- Zr5B2Te (I4/mcm), Zr and Te on each other's sites, charge: 0: ML-r2SCAN defect formation energy E$_{form}$ of a closely spaced antisite pair 2.70 eV
- Ag$_2$CoGeSe$_4$ (I$\bar{4}$2m), Ag–Co exchange defect, charge: 0: ML-r2SCAN defect formation energy E$_{form}$ of a closely spaced antisite pair 0.20 eV